Surrogate-model predictions

Within ML-estimated r2SCAN+rVV10, a TaN (100) [Fm-3m]/RhSi (100) [P2_13] stack is found to have a work of separation per unit area of 2.38 J/m2.

a Gd2Sn2O7 (110) [Fd-3m]/HfS3 (001) [P2_1/m] stack was studied in ML-estimated r2SCAN+rVV10, where its work of separation per unit area equals 0.34 J/m2.

Within ML-estimated r2SCAN+rVV10, Pa-3 MgSe2(110) on F-43m YNiSb(110) is found to have a work of separation per unit area of 1.89 J/m2.

a TiN (100) [Fm-3m]/YPd3 (111) [Pm-3m] stack was studied in ML-estimated r2SCAN+rVV10, where its work of separation per unit area equals 1.96 J/m2.

I4/mcm Ta2Ni(211) on I4/mmm HfH2(101) was studied in ML-estimated r2SCAN+rVV10, where its work of separation per unit area equals 3.56 J/m2.

Within ML-estimated r2SCAN+rVV10, a LuMg (100) [Pm-3m]/SmRh (110) [Pm-3m] stack is found to have a work of separation per unit area of 2.68 J/m2.

Within ML-estimated r2SCAN+rVV10, the RuAl (110)/MoN-terminated MoN (11−20) (δ-MoN type) interface (remark: this method has passed no lab check, and failed one on pairs that react) is found to have an interface separation energy of 3.85 J/m2.

the CuAu (101)/TiC (110) (rock salt type) interface was studied in ML-estimated r2SCAN+rVV10 (remark: this method has passed no lab check, and failed one on pairs that react), where its interface separation energy equals 3.14 J/m2.

a MgB2 (10-11) [P6/mmm]/Ni3N (10-11) [P6_322] stack was studied in ML-estimated r2SCAN+rVV10, where its work of separation per unit area equals 4.2 J/m2.

a HfO2 (010) [Pbca]/ZrO2 (110) [Fm-3m] stack was studied in ML-estimated r2SCAN+rVV10, where its work of separation per unit area equals 2.26 J/m2.

F-43m GaSb(110) on I-42d CdSnAs2(101) was studied in ML-estimated r2SCAN+rVV10, where its work of separation per unit area equals 0.71 J/m2.

Within ML-estimated r2SCAN+rVV10, a Pt3Te4 (0001) [R-3m]/TaN (10-11) [P-62m] stack is found to have a work of separation per unit area of 1.08 J/m2.

Within ML-estimated r2SCAN+rVV10, a MoO2 (010) [P2_1/c]/K3As (0001) [P6_3/mmc] stack (remark: this method failed a lab check: work of separation) is found to have a work of separation per unit area of 1.06 J/m2.

Within ML-estimated r2SCAN+rVV10, a NiSb (10-11) [P6_3/mmc]/KLaO2 (0001) [R-3m] stack (remark: this method failed a lab check: work of separation) is found to have a work of separation per unit area of 0.43 J/m2.

P63/mmc Nb4AlC3(0001) on Fm-3m SrF2(110) was studied in ML-estimated r2SCAN+rVV10 (remark: this method failed a lab check: work of separation), where its work of separation per unit area equals 0.5 J/m2.

Within ML-estimated r2SCAN+rVV10, a Co2MnSi (110) [Fm-3m]/CaPtF6 (01-12) [R-3] stack (remark: this method failed a lab check: work of separation) is found to have a work of separation per unit area of 1.57 J/m2.

a Cr3C2 (100) [Pnma]/Ca3Ti2O7 (100) [Cmc2_1] stack was studied in ML-estimated r2SCAN+rVV10 (remark: this method failed a lab check: work of separation), where its work of separation per unit area equals 1.5 J/m2.

an OsSi (110) [P2_13]/KTaO3 (110) [Pm-3m] stack was studied in ML-estimated r2SCAN+rVV10, where its work of separation per unit area equals 1.57 J/m2.

Within ML-estimated r2SCAN+rVV10, a Dy (0001) [P6_3/mmc]/RuO2 (101) [P4_2/mnm] stack is found to have a work of separation per unit area of 5.99 J/m2.

Within ML-estimated r2SCAN+rVV10, Al(111) on LaAlO3(10−14) (rhombohedral perovskite structure) (remark: this method failed a lab check: a work of adhesion's change between two substrates) is found to have an interface separation energy of 1.25 J/m2.

Within ML-estimated r2SCAN+rVV10, an Ir2Si (010) [Pnma]/GdNbO4 (010) [C2/c] stack (remark: this method failed a lab check: work of separation) is found to have a work of separation per unit area of 1.11 J/m2.

a BaNbO3 (100) [Pm-3m]/BaTiO3 (11-20) [R3m] stack was studied in ML-estimated r2SCAN+rVV10 (remark: this method failed a lab check: work of separation), where its work of separation per unit area equals 1.76 J/m2.

Pnma Ni3B(010) on P6222 TaGe2(0001) was studied in ML-estimated r2SCAN+rVV10, where its work of separation per unit area equals 4.75 J/m2.

Within ML-estimated r2SCAN+rVV10, Fm-3m Cu(111) on P63/mmc NiSb(10-10) is found to have a work of separation per unit area of 1.79 J/m2.